Approximate values from a learned model for materials that may not exist (not simulated directly)

non-crystalline Si$_{0.18}$As$_{0.22}$Te$_{0.27}$Se$_{0.33}$ | an ML model of a learned potential | specific mass 4.09 g/cc
amorphous (Y$_2$O$_3$)$_{0.379}$(Ta$_2$O$_5$)$_{0.345}$(SiO$_2$)$_{0.276}$ | an ML model of a learned potential | specific mass 5.86 g/cc
non-crystalline Si$_{0.64}$La$_{0.26}$Ta$_{0.1}$O$_{1.92}$ | an ML model of a learned potential | specific mass 3.89 g/cc
non-crystalline scandium silicon oxynitride (Si/(Sc+Si) = 0.45, N/(N+O) = 0.36) | an ML model of a learned potential | specific mass 3.37 g/cc
non-crystalline Ga$_{0.13}$Ge$_{0.3}$Si$_{0.07}$Te$_{0.5}$ | an ML model of a learned potential | specific mass 5.06 g/cc
non-crystalline Ga$_{0.05}$Ge$_{0.33}$Se$_{0.27}$S$_{0.35}$ | an ML model of a learned potential | specific mass 3.64 g/cc
non-crystalline Ga$_{0.13}$Ge$_{0.11}$Te$_{0.37}$S$_{0.39}$ | an ML model of a learned potential | specific mass 4.27 g/cc
amorphous Ge38Sb9Se40Te13 | an ML model of a learned potential | specific mass 4.92 g/cc
non-crystalline Si$_{0.93}$Mg$_{0.07}$O$_{1.93}$ | an ML model of a learned potential | specific mass 2.21 g/cc
non-crystalline Si$_{0.34}$Sr$_{0.32}$Sc$_{0.28}$Y$_{0.06}$O$_{1.51}$ | an ML model of a learned potential | specific mass 3.70 g/cc
amorphous As21Ge6Se60S13 | an ML model of a learned potential | specific mass 3.89 g/cc
non-crystalline Si$_{0.08}$Sb$_{0.09}$Te$_{0.42}$S$_{0.41}$ | an ML model of a learned potential | specific mass 4.24 g/cc